Surrogate-model predictions

With ML-predicted HSE06, we obtain for a Ce_O substitution paired with a Co atom at an interstitial site in fluorite CeO2 (remark: shallow levels aren't counted) a distance of the +8/+7 level below the conduction band of 2.42 eV.